Rough figures, taken from calculations and perturbed at random.

The approximate DFT-HSE06 functional places the binding energy (Fermi level at the conduction band minimum, positive means attraction) for the complex formed by substitutional indium on the gallium site and substitutional silicon on the gallium site (In_Ga–Si_Ga) in zinc-blende GaAs at 0.5 eV.
Entry for La on Zr's site next to P on Si's site in ZrSiO4 (I41/amd): approximate DFT-HSE06 metastable transition level ε(-/0) measured from the VBM = 6.37 eV.
As for the La/InAs(110) interface (remark: this method failed a lab check: a barrier's change between two contacts on one III–V crystal; this method failed a lab check: a barrier's change between two nitrides or other such compounds on Si or Ge), the φ_Bn with approximate r2SCAN with HSE06 band edges comes out at about -0.73 eV.
Applied to C on Ga's site next to C on N's site in wurtzite GaN (P63mc), approximate DFT-HSE06 gives the metastable transition level ε(+/2+) measured down from the CBM as 3.2 eV.
Approximate PBE0 | the complex formed by substitutional aluminum on the gallium site and substitutional lithium on the zinc site (Al_Ga–Li_Zn) in InGaZnO4 (P2/m, #10, alloy in an ordered configuration) | binding energy (Al_Ga^0 + Li_Zn^- ⇌ (Al_Ga–Li_Zn)^-, positive means attraction) | about -0.1 eV
The approximate DFT-r2SCAN prediction for the upper-bound migration barrier for 3D percolation of interstitial molybdenum diffusion in ZrO2 (P2_1/c, #14, monoclinic, doubly positive, unpaired electrons: 2) (remark: In HSE06 the form with 0 unpaired electrons is 0.13 eV lower, and its own barrier is 3.35 eV) is 2.56 eV.
The approximate DFT-HSE06 data give the transition level ε(-/0) measured down from the CBM for an oxygen divacancy (V_O–V_O) in sinoite (Si2N2O) as 1.07 eV.
Using approximate DFT-r2SCAN, we find that the free energy of solute segregation to grain boundaries for Ga in Ni at 450 K is about -0.25 eV.
Approximate HSE06 with spin–orbit coupling puts the conduction band offset E_c(Al0.9375Ga0.0625P) − E_c(Al0.125Ga0.875P) for the AlGaP (Al content 12.5%)/AlGaP (Al content 93.75%) heterojunction grown on GaP(001) at about -0.4 eV.
In the case of the complex formed by substitutional gallium on the silicon site and a fluorine interstitial (Ga_Si–F_i) in zinc-blende Si0.5Ge0.5 (alloy in an ordered configuration) (remark: Ga_Si–F_i(0) can rearrange into a lower defect; Ga_Si–F_i can rearrange into a lower defect; F_i can rearrange into a lower defect), the binding energy (neutral defects, positive means attraction) from approximate DFT-HSE06 is about 1.2 eV.
The short answer is that the approximate DFT-HSE06 binding energy (neutral defects, positive means attraction) for P on C's site next to a vacancy of C in C (Fd-3m) is about 8.54 eV.
When the HfW2/Ge(100) interface (remark: this method failed its lab check) is treated with approximate r2SCAN with HSE06 band edges, the φ_Bn is 0.38 eV.
Estimated valence band offset E_v(PtO2) − E_v(RuSi) for Pnnm PtO2(100)/P2_13 RuSi(100) (approximate r2SCAN+rVV10 with HSE06 band edges): -0.8 eV.
